Surrogate-model predictions

We ran ML-predicted r2SCAN+rVV10 on F-43m InSb(110)/P3m1 CuScS2(11-20) and found that its ideal work of separation (W_sep) is 0.58 J m-2.
When P6_3/mmc PtSb(10-10)/Pnma TiB(101) is calculated with ML-predicted r2SCAN+rVV10, the ideal work of separation (W_sep) is 3.4 J m-2.
When I-42m Cu2CdSnTe4(101)/C2/c SnNb2O6(100) is calculated with ML-predicted r2SCAN+rVV10, the ideal work of separation (W_sep) is 0.45 J m-2.
We ran ML-predicted r2SCAN+rVV10 on Pm-3m RuAl(110)/P6_3/mmc Zr2InN(0001) and found that its ideal work of separation (W_sep) is 4.77 J m-2.
We ran ML-predicted r2SCAN+rVV10 on P63/mmc SrCuAs(10-10) on Pm-3m RbCaF3(100) and found that its ideal work of separation (W_sep) is 0.55 J m-2.
We ran ML-predicted r2SCAN+rVV10 on Pnma Ni2Ge(101)/Fm-3m Cu(111) and found that its ideal work of separation (W_sep) is 3.06 J m-2.
When Fm-3m Rb2Te(111)/Fm-3m Rb2PtCl6(111) is calculated with ML-predicted r2SCAN+rVV10, the ideal work of separation (W_sep) is 0.25 J m-2.
We ran ML-predicted r2SCAN+rVV10 on a film of Pt3Sn(111) on rutile-type TiO2(101) (remark: this method failed a lab check: a work of adhesion's change between two substrates) and found that its separation work is 0.91 J m-2.
When Fm-3m ErAs(100)/Pm-3m Ti3InN(110) is calculated with ML-predicted r2SCAN+rVV10, the ideal work of separation (W_sep) is 2.59 J m-2.
We ran ML-predicted r2SCAN+rVV10 on Pm-3m SrTiO3(110)/Ibam SiS2(010) and found that its ideal work of separation (W_sep) is 0.24 J m-2.
When Pna2_1 MgGeN2(100)/I4/mcm AgAuF4(112) is calculated with ML-predicted r2SCAN+rVV10, the ideal work of separation (W_sep) is 1.6 J m-2.
When Cmcm AgCuS(010) on Fm-3m Na2Se(110) is calculated with ML-predicted r2SCAN+rVV10, the ideal work of separation (W_sep) is 0.69 J m-2.
We ran ML-predicted r2SCAN+rVV10 on Fm-3m Cu(110)/Cmcm BaPdS2(110) (remark: this method failed a lab check: work of separation) and found that its ideal work of separation (W_sep) is 1.18 J m-2.
When Fd-3m YNi2(110)/P4_2/mnm Bi2MgO6(110) is calculated with ML-predicted r2SCAN+rVV10 (remark: this method failed a lab check: work of separation), the ideal work of separation (W_sep) is 6.9 J m-2.
We ran ML-predicted r2SCAN+rVV10 on I4/mcm W2B(211) on P6/mmm HfB2(0001) and found that its ideal work of separation (W_sep) is 6.03 J m-2.
When Fd-3m LaPt2(111)/Fm-3m Rh(111) is calculated with ML-predicted r2SCAN+rVV10, the ideal work of separation (W_sep) is 3.83 J m-2.
When P4_2/mnm V8N(100)/P-42_1m BaSe3(101) is calculated with ML-predicted r2SCAN+rVV10 (remark: this method failed a lab check: work of separation), the ideal work of separation (W_sep) is 3.56 J m-2.
We ran ML-predicted r2SCAN+rVV10 on P-3m1 Ag2F(10-10)/F-43m CuI(110) (remark: this method failed a lab check: work of separation) and found that its ideal work of separation (W_sep) is 0.58 J m-2.
When Pm-3m CoAl(110)/Im-3 IrAs3(110) is calculated with ML-predicted r2SCAN+rVV10 (remark: this method failed a lab check: work of separation), the ideal work of separation (W_sep) is 2.54 J m-2.
When R-3m KYS2(10-14) on R-3m NaHF2(01-12) is calculated with ML-predicted r2SCAN+rVV10, the ideal work of separation (W_sep) is 0.41 J m-2.
When P6_3/mmc AuSn(10-11)/C2/c LaNbO4(010) is calculated with ML-predicted r2SCAN+rVV10 (remark: this method failed a lab check: work of separation), the ideal work of separation (W_sep) is 0.54 J m-2.
We ran ML-predicted r2SCAN+rVV10 on P4/mmm CoPt(100)/I-42d AgInSe2(110) (remark: this method failed a lab check: work of separation) and found that its ideal work of separation (W_sep) is 1.88 J m-2.
We ran ML-predicted r2SCAN+rVV10 on Pm-3m ThRh3(100)/Fm-3m Au(111) and found that its ideal work of separation (W_sep) is 3.16 J m-2.
We ran ML-predicted r2SCAN+rVV10 on I4/mcm Ta2Ni(110)/P6/mmm HfB2(10-11) and found that its ideal work of separation (W_sep) is 5.1 J m-2.
When TiAl(101) on Mg-ended MgB2(0001) (aluminium diboride structure) is calculated with ML-predicted r2SCAN+rVV10 (remark: this method has passed no lab check, and failed one on pairs that react), the separation work is 2.39 J m-2.
When I-42d CdGeAs2(100) on C2/m Al2O3(100) is calculated with ML-predicted r2SCAN+rVV10, the ideal work of separation (W_sep) is 0.27 J m-2.
We ran ML-predicted r2SCAN+rVV10 on Pnma BaCO3(101)/Fd-3m Si(100) and found that its ideal work of separation (W_sep) is 0.85 J m-2.
We ran ML-predicted r2SCAN+rVV10 on Pnma SrH2(011)/P6_3/mmc MnTe(10-10) and found that its ideal work of separation (W_sep) is 1.05 J m-2.
When Fm-3m Pt(110)/P-4m2 Si3Ge(112) [diamond structure (110)] is calculated with ML-predicted r2SCAN+rVV10 (remark: this method failed a lab check: work of separation), the ideal work of separation (W_sep) is 4.84 J m-2.
We ran ML-predicted r2SCAN+rVV10 on Fm-3m Pb(110)/I4/mcm BaTe2(112) (remark: this method failed a lab check: work of separation) and found that its ideal work of separation (W_sep) is 0.57 J m-2.
We ran ML-predicted r2SCAN+rVV10 on Pm-3m SmRh(111)/Fm-3m Cu(100) and found that its ideal work of separation (W_sep) is 3.12 J m-2.
We ran ML-predicted r2SCAN+rVV10 on a film of AgMg(110) on Ti-ended PbTiO3(100) (remark: this method failed a lab check: a work of adhesion's change between two substrates) and found that its separation work is 1.31 J m-2.